Machine-learning estimates, not calculations

monoclinic Ga2O3, Be substituting for Ga next to interstitial C by ML-HSE06 -> stabilization energy of the pair in Be_Ga(-1) + C_i(+1) → Be_Ga–C_i(0) 1.19 eV
β-Si3N4, substitutional S on the N site next to the C-on-Si substitution by ML-HSE06 -> reaction energy gain for C_Si(-2) + S_N(+1) → C_Si–S_N(-1) 3.85 eV
ZrSiO4, mobile interstitial Ag in charge state 0, zircon-type by ML-r2SCAN -> activation energy for migration 0.06 eV
cubic InP (F-43m), complex of W at a site normally held by In and the P vacancy at nearest-neighbour separation by ML-predicted HSE06 -> binding energy (Fermi level at mid-gap) 0.79 eV
monoclinic HfO2 (P21/c), Fe_Hf-La_Hf complex by ML-HSE06 -> binding energy for all-neutral constituents 0.86 eV
4H-SiC, nearest-neighbour configuration of one F atom in place of a host C atom and substitutional Pt on the Si site by surrogate HSE06 -> stabilization energy of the pair in F_C(0) + Pt_Si(-2) → F_C–Pt_Si(-2) 3.16 eV
CuAu-I ordered InGaAs2 (P-4m2), vacancy of Ga next to a vacancy of In, an ordered alloy by ML-predicted HSE06 -> binding energy (positive if they attract) (v_Ga(-1) + v_In(0) + h⁺ → v_Ga–v_In(0)) 1.31 eV
wurtzite ZnO, single Na interstitial next to Na occupying one Zn site by estimated HSE06 -> binding energy, neutral complex from neutral partners 3.27 eV
zinc-blende SiGe, vacancy of Si next to interstitial Cu, an ordered alloy by ML-estimated HSE06 (remark: shallow levels aren't counted) -> transition level for -1/-2 relative to the VBM 0.8 eV
Pt (Fm-3m), Te migration by the vacancy mechanism, fcc, on Pt's site, paired with a vacancy of Pt by surrogate r2SCAN -> migration barrier 1.28 eV
wurtzite GaN, Cl on N's site next to Li on Ga's site by ML-HSE06 -> binding energy (positive if they attract) (Cl_N(+2) + Li_Ga(-2) → Cl_N–Li_Ga(0)) 2.93 eV
ZrN (Fm-3m), Pt migration by the vacancy mechanism, rock-salt, on Zr's site, paired with a vacancy of Zr by ML-estimated r2SCAN -> migration enthalpy 3.57 eV
h-BN (P63/mmc), Ag occupying one B site paired with B on the N sublattice at nearest-neighbour distance by ML-estimated HSE06 (remark: shallow levels aren't counted) -> -1/-2 ionization level above the VBM 4.31 eV
c-Si, single Ag atom replacing Si paired with an extra N atom between lattice sites at nearest-neighbour distance by ML-HSE06 -> binding energy (positive if they attract) (Fermi level at the valence band's top) 1 eV
zinc-blende ZnTe, first-neighbour pair formed by the Fe_i defect and the Ni interstitial by ML-predicted HSE06 -> binding energy at E_F = the valence band's top -0.46 eV
2H-MoS2 (P63/mmc), Mg_Mo-Co_i complex by surrogate HSE06 -> binding energy of the -2 complex 1.61 eV
HfZrO4 (Pc), Ti at a Hf site paired with a N_i interstitial, an ordered alloy by ML-predicted HSE06 -> pair binding energy at total charge -1 0.36 eV
wurtzite BeO, Fe on Be's site next to interstitial Be by ML-predicted HSE06 -> fixed-charge binding energy for Fe_Be(-1) + Be_i(-2) → Fe_Be–Be_i(-3) 1.37 eV
α-Al2O3 (R-3c), extra, interstitial C atom paired with a F interstitial by ML-predicted HSE06 (remark: shallow levels aren't counted) -> transition level above valence band (-1/-3) 5.83 eV
zinc-blende GaAs (F-43m), vacancy of As next to interstitial vanadium (V, which isn't a vacancy) by estimated HSE06 (remark: shallow levels aren't counted) -> (−/0) acceptor level below the conduction band 0.19 eV
bulk 2H-WSe2, O substituting for Se immediately neighbouring an extra O atom between lattice sites by ML-predicted HSE06 (remark: shallow levels aren't counted) -> thermodynamic 0/-2 level above the valence band 1.26 eV
TiC, substitutional Zr on the Ti sublattice diffusing with a Ti vacancy, rock-salt by ML-predicted r2SCAN -> hopping barrier for long-range diffusion 5.28 eV
Ge (Fd-3m), migration of interstitial chlorine, diamond-cubic, charge -1 by ML-estimated r2SCAN -> activation energy for migration 1.11 eV
rutile GeO2 (P42/mnm), complex of the Mo_Ge substitutional defect and Zr occupying one Ge site at nearest-neighbour separation by surrogate HSE06 (remark: shallow levels aren't counted) -> +1/0 thermodynamic level (from VBM) 2.94 eV